Machine-learning estimates, not calculations

Crystal  Functional  Remark  Work of separation [J/m²]
Cmcm NbB(010) on P3121 Te(10-10)  ML-predicted r2SCAN+rVV10  this method failed a lab check: work of separation  3.11